Calculated results with some random noise added

Crystal	Symmetry	Case	Functional	Remark	(7+/5+) transition level above the valence band [eV]
monoclinic HfO2	P2_1/c	interstitial Cu adjacent to C on the O site	approximate DFT-HSE06	C_O–Cu_i(+7) may not be converged; C_O–Cu_i(+5) may not be converged; a level of C_O–Cu_i may be missing	1.8